Machine-learning estimates, not calculations

With ML-HSE06, we obtain for Li on the Hf sublattice in the first coordination shell of the Cd_Hf substitutional defect in monoclinic HfO2 (remark: shallow levels aren't counted) a (-2/-3) level measured from the valence band maximum of 1.75 eV.
Calculations on the O_As substitutional defect paired with substitutional I on the As site at nearest-neighbour distance in cubic BAs [F-43m] with estimated HSE06 yield a pair binding energy (I_As(+2) + O_As(-1) → I_As–O_As(+1)) of 1.6 eV.
Calculations on K_i in the +1 charge state in InP [F-43m] (zinc-blende) with surrogate r2SCAN yield a rate-limiting migration barrier of 1.16 eV.
Calculations on Si at a site normally held by O adjacent to substitutional Sn on the In site in bixbyite In2O3 [Ia-3] with ML-predicted HSE06 yield a binding energy when E_F lies at mid-gap of -0.89 eV.
With estimated HSE06, we obtain for a complex of selenium on the oxygen site and a vacant oxygen site in rutile GeO2 [P42/mnm] a Fermi-level-dependent binding energy at the conduction band's bottom of 0.73 eV.
With surrogate HSE06, we obtain for the C_O-Si_Sn complex in rutile SnO2 [P42/mnm] a binding energy when E_F lies at the conduction band's bottom of 0.62 eV.
With ML-estimated HSE06, we obtain for the Zr_Ga-V_P pair in 3C-GaP (remark: shallow levels aren't counted) a (+2/0) level measured from the valence band maximum of 0.65 eV.
With surrogate HSE06, we obtain for the Mn_Al substitutional defect next to the As-on-N substitution in wurtzite AlN (remark: shallow levels aren't counted) an energy of the +2/+1 transition above the valence band top of 1.19 eV.